Estimated by a model fitted to DFT

At the ML-predicted r2SCAN+rVV10 level, zirconium monotelluride (10-10) [P-6m2] covered by nickel(111) [Fm-3m] shows a separation work of 1.73 J m-2. According to ML-predicted r2SCAN+rVV10, neodymium aluminate (10-14) [R-3c] covered by CaZnF4(001) [I41/a] has a separation work of 1.64 J m-2. According to ML-predicted r2SCAN+rVV10, gallium oxide (01-12) [R-3c] covered by hafnium trisulfide (001) [P21/m] has a separation work of 0.39 J m-2. At the ML-predicted r2SCAN+rVV10 level, molybdenum monocarbide (10-10) [P-6m2] covered by LaZn(110) [Pm-3m] shows a separation work of 3.45 J m-2.